Estimates, from a fitted model

Columns: ML-estimated volume per atom [Å³]; ML-estimated enthalpy of formation ΔH_f [eV/atom]; ML-estimated bulk modulus B [GPa]
K2SrV2O7: 16.52 -2.63 37.2
Dy0.02Gd0.98SiRu2C: 15.14 -0.64 169
Ho2Si5Ru3: 15.79 -0.84 166
NaSrPd3N3O3: 13.73 -0.70 78
Ca2TbIrO6: 12.69 -2.66 153
Zr2Cu9As4H2Se24: 22.8 -0.35 31.7
Sr3CaIrO6: 14.13 -2.63 121
CsBaAsF6: 18.90 -3.03 22.7
Sm2Hf4O11: 12.82 -3.86 171
Ba2FeMo0.74W0.26O6: 13.26 -2.60 141
Sc5Co4Ge10: 16.25 -0.63 117
Ge7H4Cl: 18.59 -0.03 27.6
CsZr6H4I3N2O3: 17.81 -1.74 47.9
Ti0.08Zr0.92 (P63/mmc, No. 194): 22.8 -0.07 91
K2NaDyP2CO7: 14.63 -2.57 54
PdAu2O3F2: 13.49 -0.52 77
SiGeRh (Pnma, No. 62): 15.23 -0.50 159
Rb4CrBr6: 35.9 -1.75 14.9
Na2Hg15I8O18: 20.5 -0.64 48.7
TmZrGe: 22.1 -0.83 91
ZrNi2B6 (Immm, No. 71): 8.55 -0.52 233
NH4FeI3: 20.3 -0.43 15.4
MoCr2WO9: 11.69 -2.18 138
PO (Fm-3m, No. 225): 16.28 -1.41 14.3